| Formula | Functional | Remark | Ideal work of separation [J m-2] |
|---|---|---|---|
| R3̄m Sr₃Nb₂O₈ (0001) covered by Pm3̄m ScRh₃ (111) | ML-r2SCAN+rVV10 | this method failed a lab check | 1.2 |